Surrogate-model predictions

the Pnnm CuSe2(010)/R-3m PdCoO2(0001) interface was studied in ML-predicted r²SCAN+rVV10, where its work of separation (WoS) equals 2.6 J/m².
P6/mmm VB2(10-12) on P63/m Nb3Se4(10-10) was studied in ML-predicted r²SCAN+rVV10, where its work of separation (WoS) equals 2.1 J/m².
the Pm-3n V3Si(110)/Pm-3n Nb3Te(110) interface was studied in ML-predicted r²SCAN+rVV10, where its work of separation (WoS) equals 5 J/m².
Within ML-predicted r²SCAN+rVV10, the I4/m Nb4N5(100)/P63/mmc Re(10-10) interface is found to have a work of separation (WoS) of 3.3 J/m².
Within ML-predicted r²SCAN+rVV10, the Pnnm PtGe2(010)/I4/m CsAgO(110) interface (remark: this method failed a lab check: work of separation) is found to have a work of separation (WoS) of 0.5 J/m².
La(001) on Y2SiO5(001) (X2 oxyorthosilicate structure) was studied in ML-predicted r²SCAN+rVV10 (remark: this method failed a lab check: a work of adhesion's change between two substrates), where its interfacial cleavage energy equals 1.4 J/m².
Al3Sc(111) on a CoSi(001) substrate was studied in ML-predicted r²SCAN+rVV10 (remark: this method has passed no lab check, and failed one on pairs that react), where its interfacial cleavage energy equals 3 J/m².
the R-3m KTbS2(10-14)/P-4m2 InGaP2(100) [zincblende (110)] interface was studied in ML-predicted r²SCAN+rVV10, where its work of separation (WoS) equals 0.6 J/m².
the Fm-3m Al(110)/R-3m RbErS2(10-11) interface was studied in ML-predicted r²SCAN+rVV10 (remark: this method failed a lab check: work of separation), where its work of separation (WoS) equals 0.7 J/m².
the Pm-3m ZrRh3(111)/P-3m1 MgO2H2(0001) interface was studied in ML-predicted r²SCAN+rVV10 (remark: this method failed a lab check: work of separation), where its work of separation (WoS) equals 0.9 J/m².
the Pm-3m RuAl(100)/P21/c Pd7Se2(10-1) interface was studied in ML-predicted r²SCAN+rVV10, where its work of separation (WoS) equals 3.9 J/m².
the P-31c Ti6O(10-10)/P63mc ZnO(10-10) interface was studied in ML-predicted r²SCAN+rVV10 (remark: this method failed a lab check: work of separation), where its work of separation (WoS) equals 3.4 J/m².
Within ML-predicted r²SCAN+rVV10, CuAu(101) on a GaN(11−20) substrate (remark: this method failed its lab check) is found to have an interfacial cleavage energy of 1.4 J/m².
the P63/mmc C(0001)/Cmmm Nb5B6(010) interface was studied in ML-predicted r²SCAN+rVV10, where its work of separation (WoS) equals 1.6 J/m².
Within ML-predicted r²SCAN+rVV10, Co(0001) on a Nb2C(0001) substrate (remark: this method has passed no lab check, and failed one on pairs that react) is found to have an interfacial cleavage energy of 5.2 J/m².
Within ML-predicted r²SCAN+rVV10, the Pm-3m CsPbCl3(100)/Pa-3 FeS2(100) interface is found to have a work of separation (WoS) of 0.6 J/m².
Within ML-predicted r²SCAN+rVV10, the Cmc21 MoP2(021)/Fm-3m MgO(100) interface (remark: this method failed a lab check: work of separation) is found to have a work of separation (WoS) of 0.5 J/m².
Within ML-predicted r²SCAN+rVV10, the Pmn21 WTe2(001)/R3m InSe(0001) interface (remark: this method failed a lab check: work of separation) is found to have a work of separation (WoS) of 0.3 J/m².
Within ML-predicted r²SCAN+rVV10, the Pm-3m AuZn(111)/P6/mmm YGa2(10-11) interface is found to have a work of separation (WoS) of 2.4 J/m².
the Pm-3m Ti3AlC(100)/I4/mcm Co2B(110) interface was studied in ML-predicted r²SCAN+rVV10, where its work of separation (WoS) equals 4.5 J/m².
the P-6m2 MoC(10-10)/P6/mmm TiB2(10-11) interface was studied in ML-predicted r²SCAN+rVV10, where its work of separation (WoS) equals 4.3 J/m².
Hf(0001) on Ta2C(01−12) (anti-CdI2 structure) was studied in ML-predicted r²SCAN+rVV10 (remark: this method has passed no lab check, and failed one on pairs that react), where its interfacial cleavage energy equals 4 J/m².
Within ML-predicted r²SCAN+rVV10, the Pm-3m Fe4N(110)/Fm-3m Co(100) interface is found to have a work of separation (WoS) of 4.7 J/m².
the R3m NiS(10-11)/P-6m2 MoP(10-11) interface was studied in ML-predicted r²SCAN+rVV10, where its work of separation (WoS) equals 2.5 J/m².